amorphous lanthanum zirconium oxynitride (Zr/(La+Zr) = 0.48, N/(N+O) = 0.3) by ML-r²SCAN (remark: a learned potential made the glass) → static dielectric constant ε0 26.7
a-Hf₀.₁₇Ge₀.₅₄Se₀.₂₉ by ML-r²SCAN (remark: a learned potential made the glass) → static dielectric constant ε0 21.7
a-La₀.₆B₀.₁₉Ta₀.₁₄Nb₀.₀₇O₁.₇₁ by ML-r²SCAN (remark: a learned potential made the glass) → static dielectric constant ε0 20.9
amorphous Hf54La27Pb16Si3 oxide by ML-r²SCAN (remark: a learned potential made the glass) → static dielectric constant ε0 21.4
a-In₀.₅₆Al₀.₁₅Nb₀.₁₅Ga₀.₁₄O₁.₆₅ by ML-r²SCAN (remark: a learned potential made the glass) → static dielectric constant ε0 15.8
amorphous silicon aluminum zirconium oxynitride (Al/(Si+Al+Zr) = 0.21, Zr/(Si+Al+Zr) = 0.16, N/(N+O) = 0.08) by ML-r²SCAN (remark: a learned potential made the glass) → static dielectric constant ε0 6.60
amorphous Zn37Ge28Sn27Zr8 oxide by ML-r²SCAN (remark: a learned potential made the glass) → static dielectric constant ε0 13.1
a-Zr₀.₅₄Ti₀.₄₆O₂ by ML-r²SCAN (remark: a learned potential made the glass) → static dielectric constant ε0 26.4